## BiGaTcO6 (P-6)
ML-r2SCAN results
energy of formation: -1.57 eV per atom